# Values estimated by a neural network (not calculations)

Formula	Symmetry	System	Method	E_form [eV]
CuNbWO₆	R3	neutral O vacancy, O-rich limit	ML-DFT-r2SCAN	4.8